Crystal & Functional & Contact potential difference (CPD) [eV] \\
\hline
R-3m Ti$_{8}$C$_{5}$(01-12) on a P-6m2 TaN(10-10) substrate & ML-r2SCAN+rVV10 & -1.54 \\
Im-3m Li(110) on a Pnma TiSi(110) substrate & ML-r2SCAN+rVV10 & -0.91 \\
R-3m Y$_{2}$C(10-14) on a Fm-3m ZrN(100) substrate & ML-r2SCAN+rVV10 & 0.73 \\
I4$_{1}$/amd Sn(100) on an I4/mmm Gd$_{2}$BiO$_{2}$(001) substrate, coincidence cell 3 & ML-r2SCAN+rVV10 & -0.11 \\
Pm-3m Ba$_{3}$SnO(110) on a P6/mmm YSi$_{2}$(10-10) substrate & ML-r2SCAN+rVV10 & -2.86 \\
P4/mbm V3B2(201) on Fm-3m TiC(100), fit 2 & ML-r2SCAN+rVV10 & 0.04 \\
Fm-3m TiC(100) on a Fm-3m Cu(111) substrate, coincidence cell 4 & ML-r2SCAN+rVV10 & -0.33 \\
Pm-3m FeNi3(100) on P63/mmc Ru(0001) & ML-r2SCAN+rVV10 & -0.26 \\